Machine-learning estimates, not calculations

With ML-predicted r²SCAN+rVV10, we obtain for NbAu$_2$(10$\bar{1}$1) (P6/mmm) on top of CaCl$_2$(100) (Pnnm) (remark: this method failed a lab check: work of separation) a work of separation of 0.8 J/m².